Surrogate-model predictions

surrogate DFT-HSE06 predicts that a Mg atom occupying a Hf lattice site adjacent to an interstitial Fe atom (Mg_{Hf}–Fe_{i}) in baddeleyite-type hafnium oxide (remark: shallow levels aren't counted) has a transition level ε(2+/3+) measured from the VBM of 0.04 eV.

ML-estimated DFT-HSE06 gives an Al vacancy adjacent to an interstitial K atom (V_{Al}–K_{i}) in alpha-alumina (R-3c) (remark: shallow levels aren't counted) a transition level ε(+/2+) measured from the VBM of 0.53 eV.